Predictions of a model fitted to DFT for real and hypothetical materials (not calculations):

| Formula | Symmetry | Case | Theory | Remark | Result |
|---|---|---|---|---|---|
| Ni(001)/ZrO2-terminated BaZrO3(001) (cubic perovskite structure) stack | - | - | ML-r2SCAN+rVV10 with HSE06 band edges | - | E_c − E_F at the interface 1.73 eV |
| rhombohedral BaIn2O4 | R3m | (11-20) surface, from the bulk band edges | ML-r²SCAN | - | ionization energy 4.98 eV |
| Al(110)/TiN(100) stack | - | - | ML-r2SCAN+rVV10 | this method failed a lab check | work of interfacial separation 1.31 J/m^2 |
| MoAs2Se | I41md | (213) surface | ML-r²SCAN | - | E_vac − E_F 4.73 eV |